{"formula": "La2PtRh4SN", "sg": "P63/mmc", "xc": "ML-r2SCAN meta-GGA", "interband ε2 (5 eV)": 8.20}